ML estimates for materials that may not exist (not first-principles results).

Q: What does ML-r2SCAN give for Cs2Rb4Al2Br9Cl3 (P1)?
A: The bandgap calculated with spin–orbit coupling (SOC) is 4.68 eV.